Predictions of a model fitted to DFT (not first-principles results):

Compound; Space group; Functional; Remark; Highest optical phonon frequency at Γ [cm-1]
GaAu; #129; ML-r²SCAN; without LO-TO splitting; 190
Sc3Ta6Fe4O24; #4; ML-r2SCAN+U; without LO-TO splitting; 868
Ca3C2Al6O16; #2; ML-r²SCAN; without LO-TO splitting; 1490
MnTiV4O14; #147; ML-r2SCAN+U; without LO-TO splitting; 1042
Rb2C6O4I2·2H2O; #14; ML-r2SCAN+rVV10; without LO-TO splitting; 3488
Ba3Sc4O9; #155; ML-r²SCAN; without LO-TO splitting; 718
Li2PdP2O7; #15; ML-r²SCAN; without LO-TO splitting; 1195
Ba3CaMnO6; #1; ML-r2SCAN+U; without LO-TO splitting; 580
Ba2Sr3Ti4V6Fe10O40; #110; ML-r2SCAN+U; without LO-TO splitting; 839
AsPb2AuO6; #51; ML-r²SCAN; without LO-TO splitting; 790
DyCo(CP)6; #194; ML-r²SCAN; without LO-TO splitting; 1595
Cr2Mo3O12; C2/c; ML-r²SCAN; without LO-TO splitting; 998
monoclinic double perovskite Sr2LuTaO6; -; ML-r²SCAN; without LO-TO splitting; 815
ThFe6As6; #191; ML-r²SCAN; without LO-TO splitting; 295
Sc2GaNbO6; #156; ML-r2SCAN+U; without LO-TO splitting; 716
BiGa7Se20; #8; ML-r2SCAN+rVV10; without LO-TO splitting; 309